| Crystal | Symmetry | Functional | Result |
|---|---|---|---|
| Sr₃InAs₃ | Pnma | ML-r2SCAN and r2SCAN+rVV10 | ε_inf 9 |
| Mg2MnSbO6 | P1 | ML-r2SCAN+U and HSE06 | ε_inf 4.0 |
| K₈Cd₃Si₄HgO₁₆ | I4̄ | ML-r2SCAN and HSE06 | ε_inf 2.7 |
| CoFeO(VO₄) | Pnma | ML-r2SCAN+U and HSE06 | ε_inf 4.7 |
| Na₂Sr₂BiAs₃O₁₂ | P2₁/c | ML-r²SCAN | clamped-ion permittivity ε_∞ computed with the r2SCAN functional 3.2 |
| CaBiAlB2O7 | Cmm2 | ML-r²SCAN | ε_inf 3.9 |
| KNaMg₂B₆H₂₄ | P3̄m1 | ML-HSE06 | ε_inf 2.4 |
| Ba3Sr2Al3Ga2I25 | P1 | ML-r²SCAN | ε_inf 3.8 |
| Sr2Fe3O3Se2 | Pbam | ML-r²SCAN | ε_inf 6.5 |
| W3PoTe12O48 | P-1 | ML-HSE06 | ε_inf 4.5 |
| C₁₀H₉ClN₂O | P1̄ | ML-r²SCAN | clamped-ion permittivity ε_∞ computed with the r2SCAN functional 3.0 |
| Be₁₅Si₇Sn₇P₃₀ | P3̄m1 | ML-r2SCANh | ε_inf 9 |
| NaSr₂PuO₆ | P2₁/c | ML-r2SCAN+U and HSE06 | ε_inf 3.8 |
| Ca₅Ta₄O₁₅ | P321 | ML-r²SCAN | ε_inf 4.2 |
| InCo₂SnRh₃Se₂S₈ | P1̄ | ML-HSE06, on the structure from r2SCAN+rVV10 | high-frequency dielectric constant (HSE06) 12 |
| Ag₂BaSn₂Te₄ | R3̄m | ML-r²SCAN | clamped-ion permittivity ε_∞ computed with the r2SCAN functional 15 |
| Na6SrV3NO10 | P1 | ML-r2SCANh | ε_inf 2.9 |
| Na2Zn(OH)4 | P21/c | ML-r2SCANh | ε_inf 2.3 |
| Tm₃Bi₅O₁₂ | P2 | ML-r²SCAN | clamped-ion permittivity ε_∞ computed with the r2SCAN functional 4.9 |
| Ba₃TaP₃O | Pnma | ML-r2SCAN and r2SCAN+rVV10 | ε_inf 6.5 |
| MnVH₆C₄S₃O₃ | I4̄c2 | ML-r2SCAN+U and HSE06 | ε_inf 3.1 |
| K₃InSO₂ | C2/m | ML-HSE06 | ε_inf 3.1 |
| lanthanum rhodate | Cmcm | ML-r2SCANh | ε_inf 6.5 |
| CsCOF3 | P21/c | ML-r2SCAN and r2SCAN+rVV10 | ε_inf 2.0 |